# Values estimated by a neural network for materials that may not exist (not simulated directly)

Q: What does ML-r2SCAN+U give for CaLaFeSnO6 in P2_1 (remark: without LO-TO splitting)?
A: The highest-frequency Γ mode without LO–TO splitting is 707 cm^-1.

Task: estimate the ML-r2SCAN+D4 result for the (0001) surface of Bi20Se3 in R-3m.
Answer: γ_surf 0.2 J m-2

Task: estimate the ML-r2SCAN+rVV10 with HSE06 band edges result for I4/mmm Ba2ZnN2(001) on P21/c Ca3WO6(10-1), fit 2.
Answer: valence band step from Ca3WO6 to Ba2ZnN2 3.5 eV

Q: What does ML-r2SCAN give for SiP2O7 (10-14) in R-3?
A: The IP is 8.9 eV.

Q: What does ML-r2SCAN with HSE06 band edges give for Ni2P/AlN (0001) (remark: this method failed a lab check)?
A: The electron injection barrier is 2.6 eV.

Task: estimate the ML-r2SCAN result for the strontium thulium oxide SrTm2O4 in Pnma.
Answer: static dielectric constant κ 17

Q: What does ML-r2SCAN+D4 give for GeI2 in R-3m?
A: The bulk modulus is 15 GPa.

Task: estimate the ML-r2SCAN result for the lanthanum copper selenide LaCuSe2 in Immm (remark: without LO-TO splitting).
Answer: highest-frequency Γ mode without LO–TO splitting 201 cm^-1

Q: What does ML-r2SCAN give for the interface between crystalline Cr3MoC4 and a-Al2O3, with 7 interfacial O atoms per nm² (remark: a learned potential made the glass)?
A: The work per unit area to separate the interface without relaxation is 1.8 J m-2.

Task: estimate the ML-r2SCAN+rVV10 result for Fm-3m TiN(100) on Pnma Cd2GeAs4(001) (remark: this method failed a lab check).
Answer: work of interfacial separation 0.8 J m-2

Task: estimate the ML-r2SCAN+rVV10 result for a Sc5Ge3 (10-11)/trigonal Pr2O3 (01-11) junction (remark: this method failed a lab check).
Answer: work of interfacial separation 1.6 J m-2

Q: What does ML-HSE06 with spin–orbit coupling give for the In0.25Al0.5625Ga0.1875As/In0.125Ga0.875As0.75P0.25 heterojunction, strained to InP (001) (remark: this method failed a lab check)?
A: The valence band step from In0.125Ga0.875As0.75P0.25 to In0.25Al0.5625Ga0.1875As is -0.3 eV.